Estimated by a model fitted to DFT

Sn(100) on HfO2(210) (polar orthorhombic hafnia structure) by ML-r2SCAN+rVV10 (remark: this method failed a lab check: a work of adhesion's change between two substrates) => work of separation 0.8 J m-2
ZnSiO₃(110) with an Y₄C₅(110) overlayer by ML-r2SCAN+rVV10 (remark: this method failed a lab check: work of separation) => work of separation 1.86 J m-2
Pm-3m TbHg(100) on P63/mcm Y5Ge3(10-10) by ML-r2SCAN+rVV10 => work of separation 2.44 J m-2
4H SiC(0001)A with a VH₂(111) overlayer by ML-r2SCAN+rVV10 (remark: this method failed a lab check: work of separation) => work of separation 3.39 J m-2
Ta₂N(101̄0) with a CoPt(100) overlayer by ML-r2SCAN+rVV10 => work of separation 4.48 J m-2
ZrSi₂(010) with a Ti₂O₃(011̄2) overlayer by ML-r2SCAN+rVV10 => work of separation 3.16 J m-2
Rh(111) with a Nb₆C₅(021) overlayer by ML-r2SCAN+rVV10 => work of separation 3.99 J m-2
SrF₂(110) with a Ta₂Ni(101) overlayer by ML-r2SCAN+rVV10 (remark: this method failed a lab check: work of separation) => work of separation 0.91 J m-2
P21/m Ir4Si5(100) on Pbam Pb3O4(110) by ML-r2SCAN+rVV10 (remark: this method failed a lab check: work of separation) => work of separation 2.5 J m-2
tetragonal PbTiO₃(210) with a BiOF(001) overlayer by ML-r2SCAN+rVV10 => work of separation 1 J m-2
N-terminated tungsten carbide-type TaN(101̄2)/Zr(0001) interface by ML-r2SCAN+rVV10 (remark: this method has passed no lab check, and failed one on pairs that react) => work of separation 4.4 J m-2
Pnma NiGe(101) on Pnma GdGaO3(100) by ML-r2SCAN+rVV10 (remark: this method failed a lab check: work of separation) => work of separation 1.52 J m-2